Task: estimate the ML-r²SCAN result for FrRh<sub>2</sub>Si<sub>2</sub>(001) (I4/mmm, tetragonal).
Answer: work function 1.37 eV

Task: estimate the ML-r2SCAN+rVV10 result for BaLa<sub>4</sub>Ge<sub>3</sub>Sb<sub>3</sub>(010) (C2/m, monoclinic).
Answer: work function 3.48 eV

Task: estimate the ML-r²SCAN result for Mg<sub>8</sub>Ir<sub>2</sub>Ga(111) (C2/m, monoclinic).
Answer: work function 3.47 eV

Task: estimate the ML-PBEsol result for MnBe<sub>2</sub>(311) (Fd-3m, cubic).
Answer: work function 4.64 eV

Task: estimate the ML-r²SCAN result for NbCoSi(110) (Pnma, orthorhombic).
Answer: work function 4.22 eV

Q: What does ML-r2SCAN+rVV10 give for Y<sub>15</sub>Bi<sub>9</sub>Te<sub>10</sub>Se<sub>5</sub>(1-10) (P1, triclinic)?
A: The work function is 3.90 eV.

Q: What does ML-r²SCAN give for Zr<sub>8</sub>S<sub>3</sub>N(023) (P2/m, monoclinic)?
A: The work function is 3.53 eV.

Q: What does ML-r²SCAN give for Mg<sub>3</sub>Pt<sub>7</sub>(20-1) (C2/m, monoclinic)?
A: The work function is 4.58 eV.

Task: estimate the ML-PBEsol result for Zr<sub>27</sub>P<sub>2</sub>C<sub>4</sub>N<sub>12</sub>(111) (P-42<sub>1</sub>m, tetragonal).
Answer: work function 3.43 eV

Task: estimate the ML-r2SCAN+rVV10 result for the (010) surface of Sr14Ge11V6 (Pmmn).
Answer: work function 2.61 eV

Q: What does ML-r²SCAN give for Pt<sub>2</sub>HfGa(10-11) (P6<sub>3</sub>/mmc, hexagonal)?
A: The work function is 3.88 eV.

Task: estimate the ML-r²SCAN result for the (101) surface of RuPt3 (I4/mmm).
Answer: work function 5.13 eV

Task: estimate the ML-r2SCAN+rVV10 result for the (0001) surface of NaNi2 (P6/mmm).
Answer: work function 2.58 eV

Task: estimate the ML-r²SCAN result for Nd<sub>2</sub>Ir<sub>2</sub>Pd<sub>4</sub>Si(110) (P4/mmm, tetragonal).
Answer: work function 3.82 eV

Task: estimate the ML-r²SCAN result for WFe<sub>2</sub>Si<sub>2</sub>(112) (I4/mmm, tetragonal).
Answer: work function 4.75 eV

Task: estimate the ML-r²SCAN result for Ir<sub>8</sub>Pt<sub>8</sub>BeGe<sub>7</sub>(110) (F-43m, cubic).
Answer: work function 5.01 eV

Q: What does ML-r²SCAN give for Sc<sub>13</sub>In<sub>2</sub>(2-11) (P-1, triclinic)?
A: The work function is 3.57 eV.

Q: What does ML-r²SCAN give for Ca<sub>2</sub>Pt<sub>2</sub>Ag(110) (Immm, orthorhombic)?
A: The work function is 3.23 eV.

Q: What does ML-r²SCAN give for Rb<sub>6</sub>YPu<sub>2</sub>U<sub>3</sub>Se<sub>12</sub>(001) (P2/m, monoclinic)?
A: The work function is 1.73 eV.

Q: What does ML-r2SCAN+rVV10 give for Fe<sub>2</sub>Pd(02-21) (P-3m1, trigonal)?
A: The work function is 4.40 eV.

Task: estimate the ML-r²SCAN result for Ba<sub>4</sub>Sr<sub>6</sub>Mg<sub>2</sub>Zn<sub>3</sub>(111) (C2/m, monoclinic).
Answer: work function 2.41 eV

Task: estimate the ML-r2SCAN+rVV10 result for ZrTaP<sub>2</sub>(100) (P4/mmm, tetragonal).
Answer: work function 4.34 eV

Task: estimate the ML-r²SCAN result for La<sub>2</sub>Ta<sub>3</sub>Cr<sub>2</sub>N<sub>8</sub>(20-1) (P2<sub>1</sub>/m, monoclinic).
Answer: work function 2.98 eV

Task: estimate the ML-r2SCAN+rVV10 result for V<sub>24</sub>P<sub>8</sub>H(10-1) (P2, monoclinic).
Answer: work function 4.05 eV